Provenance: each value below was estimated by a machine-learned model emulating the named method, and none was calculated or measured. Some random noise has been added.

Result for the first-neighbour pair formed by a single Zr atom replacing Ge and the C-on-Ge substitution in Ge, ML-predicted HSE06 level, pair binding energy (neutral charge states, negative if unbound): about 1.17 eV.
The ML-predicted r2SCAN result for the relaxed adhesion energy (work per area to split the interface, minimized over which surface keeps the impurity) of SrF2(111) (fluorite structure) coated with Fe(110), with 5.8e14 F atoms per square centimetre at the boundary (remark: not checked against measurements) is about 0.5 J/m².
Our ML-predicted HSE06 estimate of the total complex binding energy (summed formation energies of the neutral constituents minus that of the neutral cluster) for a single Ge3BV defect in silicon is about 2.21 eV.
With exchange and correlation described by ML-predicted HSE06, the defect-defect binding energy for H occupying one O site and a single Co interstitial in adjacent positions in the ZrSiO4 (I41/amd) lattice (remark: all defects neutral) is about 2.9 eV.
The ML-predicted r2SCAN+rVV10 prediction for the film-substrate work of separation (including relaxation, with the impurity remaining on the surface where it is more stable) of the Au(001)/rutile-type IrO2(100) interface after the addition of Ti at 0.80 monolayer coverage (remark: this method has passed no lab check, and failed one on pairs that react) is 1.63 J/m².
When substitutional Li on the Al site as a nearest neighbour of P on the O sublattice in α-Al2O3 is treated with ML-predicted HSE06, the pairing energy (isolated neutral defects minus neutral pair, positive if bound) is 3.0 eV.
Within the ML-predicted r2SCAN+rVV10 approximation, the relaxed adhesion energy (work per area to split the interface, minimized over which surface keeps the impurity) for a layer of In(101) on a substrate of Al-ended Ta2AlC(0001) (211 MAX structure) with 2.0 atoms/nm² of P sandwiched between them (remark: this method has passed no lab check, and failed one on pairs that react) takes the value 1.1 J/m2.
The ML-predicted r2SCAN number for the relaxed work of adhesion of a layer of Mo(110) on a substrate of CaO(110) (rock salt structure) with 6.2 H atoms per square nanometre sandwiched between them (remark: not checked against measurements) is 1.2 J/m2.
The short answer is that the ML-predicted HSE06 pair binding energy (neutral charge states, negative if unbound) for the nearest-neighbour configuration of a substitutional Re atom and a single Ru atom replacing Si in silicon is about 1.15 eV.
Entry for a complex of one vacancy and three B and one Se on adjoining lattice sites in silicon: ML-predicted HSE06 total binding energy (energy released on assembling the neutral cluster from isolated neutral defects) = 5.03 eV.
Entry for the vacancy-centred Ga2V cluster in silicon with one Pd atom in an interstitial position attached: ML-predicted HSE06 capture energy (drop in energy on adding one neutral interstitial to the neutral cluster) = 3.00 eV.
Applied to TiAl(101) on Al-ended 211 MAX-type V2AlC(0001) with 0.14 ML of F trapped beneath the film (remark: not checked against measurements), ML-predicted r2SCAN gives the work of adhesion (energy per area to part the interface into relaxed surfaces, leaving the impurity where the energy is lower) as about 2.1 J/m².
The short answer is that the ML-predicted r2SCAN segregation energy (energy change on moving the dopant from inside the semiconductor to its most stable interface site) for interstitial N located at the Si(001)/amorphous ErLaO3 boundary (remark: an idealized interface; a learned potential made the glass) is -2.2 eV.
Note that the ML-predicted HSE06 trap binding energy (last interstitial only, all species neutral, positive if trapped) for the complex formed when an extra H atom between lattice sites joins a vacant site bordered by one S in substitutional positions in Ge is about 2.3 eV.
For one Ru atom adsorbed on the sheet and substitutional C on the S site side by side in monolayer MoS2, the neutral complex binding energy expected from ML-predicted HSE06 is 3.1 eV.
Entry for the Au_i defect immediately neighbouring a single Pd atom replacing Mg in MgO: ML-predicted HSE06 neutral-pair binding energy (positive when the pair is more stable than its separate neutral parts) = 5.70 eV.
If you need the work of adhesion (energy per area to part the interface into relaxed surfaces, leaving the impurity where the energy is lower) for rhenium diboride-type ReB2(10-10) covered first with 4.6e14 atoms/cm² of Si and then with Ir(111) (remark: this method has passed no lab check, and failed one on pairs that react), ML-predicted r2SCAN+rVV10 gives about 3.5 J/m2.
